At the ML-r2SCAN level, a neutral Cu vacancy in Cu2Ir7 (P-31m) (Cu-rich) shows a ΔE_f of 1.36 eV.
At the ML-r2SCAN+rVV10 level, amorphous Ti32In28Se40 (remark: a learned potential made the glass) shows a density of 5.40 g/cm³.